Crystal; Symmetry; Theory; Mean linear thermal expansion at 300 K [ppm/K]
BaCa2Sn; Cmcm; ML-r²SCAN; 17